1. amorphous Hf–Ti–Nb–B–O (19.8 at.% Hf, 5.3 at.% Ti, 5 at.% Nb, 3 at.% B and 67 at.% O): ML-r²SCAN with HSE06's shift (remark: a learned potential made the glass; this method failed a lab check) predicted optical band gap Eg from the Tauc plot 4.27 eV
2. amorphous Si–La–O–N (35.4 at.% Si, 2.3 at.% La, 38.7 at.% O and 23.7 at.% N): an ML model of a learned potential volumetric mass density 2.89 g/cm³
3. ScPtSb (F4̄3m, no. 216), Te incorporated on the Sb sublattice (Te_{Sb}), Δμ at the growth limit of lowest defect ΔHf: ML-r²SCAN with HSE06 band edges (remark: further charges may be stable) E_form (EF at midgap) 0.77 eV
4. P-62m Pd2Si(10-10) on I4/mmm Na2HgO2(110), fit 2: ML-r²SCAN+rVV10 (remark: this method failed a lab check) interfacial work of separation 1.53 J m⁻²
5. HfGe in contact with AlSb(110): ML-r²SCAN with HSE06 band edges (remark: this method failed a lab check) φBn 0.83 eV
6. AgTi₂S₄ (P3m1, no. 156): ML-r²SCAN shear modulus μ 23.6 GPa
7. amorphous Si–Ca–Ti–O (20.8 at.% Si, 11.5 at.% Ca, 4.8 at.% Ti and 62.8 at.% O): ML-r²SCAN+rVV10 (remark: a learned potential made the glass) volumetric mass density 2.79 g/cm³
8. monolayer GaSe on CoSi2(111): ML-r²SCAN+rVV10 with HSE06 band edges (remark: this method failed a lab check) φBn 1.76 eV
9. Zr5Pb3 on Si(110): ML-r²SCAN specific interface energy γi -0.18 J m⁻²
10. amorphous Al–Si–Y–O (23.5 at.% Al, 10.6 at.% Si, 3.8 at.% Y and 62.1 at.% O): ML-HSE (remark: a learned potential made the glass) predicted Eg including tail states 5.52 eV
11. amorphous Te62Pb29La9 oxide: ML-r²SCAN (remark: a learned potential made the glass) εs 20.4
12. crystalline Zr₃MoN₄/SiO₂ interface: ML-r²SCAN (remark: a learned potential made the glass) ideal work of separation with unrelaxed surfaces 1.33 J m⁻²
13. Na₃OCl(100) (Pm3̄m)/SiO₂(011̄1) (P3₂21) junction: ML-r²SCAN+rVV10 with HSE06 band edges band offset VBM(Na₃OCl) − VBM(SiO₂) 3.36 eV
14. Ca₂MgGa₂Cu (Amm2, no. 38): ML-r²SCAN predicted band gap 0.00 eV
15. monolayer h-BN on VSe2: ML-r²SCAN+rVV10 work of separation without relaxation 0.28 J m⁻²
16. Ti₄CN₃ (R3̄m, no. 166): ML-r²SCAN+rVV10 bulk elastic modulus 293 GPa